{"compound": "hexagonal Pt9Ag3B5", "space_group": "P-62m", "method": "ML-r2SCAN meta-GGA", "opaque-surface solar absorptance α_sol [%]": 41.6}